Rough figures, taken from calculations and perturbed at random

| formula | space group | case | method | remark | result |
|---|---|---|---|---|---|
| m-HfO2 | - | Mg on Hf's site next to Mg on Hf's site | approximate HSE06 | the host may rearrange around Mg_Hf–Mg_Hf(-1) | CBM-referenced depth of ε(-1/-2) 4.78 eV |
| zinc-blende GaAs | - | S_As-Te_As pair | approximate HSE06 | the host may rearrange around S_As–Te_As(0) | fixed-charge binding energy (q = 0) 0.4 eV |
| wurtzite AlN | - | nearest-neighbor pair of a nitrogen vacancy and a scandium atom occupying an aluminum site | approximate HSE06 | - | binding energy (attraction positive) for Sc_Al(0) + v_N(+3) → Sc_Al–v_N(+3) 0.08 eV |
| α-Al2O3 | - | C on O's site next to F on O's site | approximate HSE06 | - | binding energy (positive if they attract) (C_O(-2) + F_O(-1) → C_O–F_O(-3)) 0.89 eV |
| hexagonal La2O3 | - | N-on-O substitution next to the Si_La substitutional defect | approximate HSE06 | - | transition level below conduction band (+3/+2) 3 eV |
| wurtzite GaN | P63mc | substitutional O on the N site paired with an interstitial H atom at nearest-neighbour distance | approximate HSE06 | - | thermodynamic charge transition level (+2/0) from the valence band 2.13 eV |
| HfZrO4 | Pc | Sr occupying one Hf site directly beside substitutional W on the Hf site, an ordered alloy | approximate HSE06 | the host may rearrange around Sr_Hf–W_Hf(+3); the host may rearrange around Sr_Hf(+2) | Fermi-level-dependent binding energy at the host's own trapped hole's level 0.01 eV |
| 4H-SiC | - | Cl_C-V_Si pair | approximate HSE06 | v_Si can rearrange into a lower defect | charge-conserving binding energy for Cl_C(+1) + v_Si(-2) → Cl_C–v_Si(-1) 6.74 eV |
| TiO2 | P42/mnm | carbon hopping via vacancies, rutile, on O's site, paired with a vacancy of O, charge 0 | approximate HSE06 | The test that the top is a first-order saddle didn't settle | migration barrier (in all three dimensions) 1.64 eV |
| InGaZnO4 | P2/m | +3 state of diffusing B interstitials, ordered crystalline | approximate r2SCAN | - | activation energy for migration (along [0 1 0]) 1.48 eV |
| cubic BAs | F-43m | interstitial H atom as a nearest neighbour of the C_As substitutional defect | approximate HSE06 | - | transition level below conduction band (0/-1) 1.02 eV |
| zinc-blende InP | - | one Zn atom in place of a host In atom in the first coordination shell of Zn at a site normally held by In | approximate HSE06 | the host may rearrange around Zn_In–Zn_In(0) | binding energy (positive if they attract) (Zn_In(-1) + Zn_In(-1) + 2 h⁺ → Zn_In–Zn_In(0)) -0.1 eV |
| cuprite Cu2O | - | Na_Cu-Zn_Cu pair | approximate HSE06 | - | binding energy when E_F lies at the conduction band's bottom 0.4 eV |
| α-quartz SiO2 | - | interstitial H [-1] | approximate HSE06 | - | kinetic barrier to long-range diffusion (along [0 0 1]) 0.15 eV |
| wurtzite ZnO | P63mc | F atom occupying an O site next to a H atom at an interstitial site | approximate HSE06 | - | binding energy (attraction positive) for F_O(+1) + H_i(+1) + 2 e⁻ → F_O–H_i(0) -0.27 eV |
| InGaAs2 | P-4m2 | diffusing Sn interstitials, q = +2, ordered zinc-blende | approximate r2SCAN | In r2SCAN a form with the displaced host atom further from the guest, or the host further rearranged, lies up to 0.1 eV below the lowest compact form | migration enthalpy (within the (0 0 1) plane) 1.26 eV |
| diamond cubic Si | Fd-3m | Ge_Si substitution beside a Bi_Si substitution | approximate HSE06 | - | defect-pair binding energy for Bi_Si(+1) + Ge_Si(0) → Bi_Si–Ge_Si(+1) 0.14 eV |
| monoclinic ZrO2 | P21/c | empty O lattice site in the first coordination shell of a single C atom replacing O | approximate HSE06 | C_O–v_O(+6) may not be converged; the host may rearrange around C_O(+4) | fixed-charge binding energy for C_O(+4) + v_O(+2) → C_O–v_O(+6) -0.01 eV |
| α-quartz GeO2 | P3121 | complex of a hafnium atom occupying a germanium site and the germanium vacancy | approximate HSE06 | Hf_Ge–v_Ge(-2) can rearrange into a lower defect | charge transition level (-1/-2) below the conduction band minimum 0.96 eV |
| zinc-blende CdTe | - | P atom occupying a Te site paired with interstitial H | approximate HSE06 | - | binding energy for E_F pinned at the conduction band's bottom 1.26 eV |
| BN | - | Cl_i^-1, hexagonal | approximate r2SCAN | - | kinetic barrier to long-range diffusion (within the (0 0 1) plane) 0.53 eV |
| β-Ga2O3 | C2/m | nearest-neighbor pair of an O interstitial and a S atom occupying an O site | approximate HSE06 | - | binding energy, neutral complex from neutral partners 1.65 eV |
| CaF2 | Fm-3m | N(i), q = -1, fluorite-type, unpaired electrons: 2 | approximate r2SCAN | - | kinetic barrier to long-range diffusion (in all three dimensions) 0.41 eV |
| zinc-blende SiGe | - | Ge vacancy next to an O_i interstitial, an ordered alloy | approximate HSE06 | the host may rearrange around v_Ge–O_i(-1); v_Ge–O_i(-2) can rearrange into a lower defect; the host may rearrange around v_Ge–O_i(-2); v_Ge–O_i can rearrange into a lower defect | -1/-2 level relative to the VBM 1.3 eV |